Estimated by a model fitted to DFT

{"formula": "anti-ThCr2Si2-type Gd₂BiO₂ (101)/cubic MgS (100)", "xc": "ML-r²SCAN+rVV10", "remark": "this method failed a lab check: work of separation", "interfacial work of separation [J m-2]": 0.9}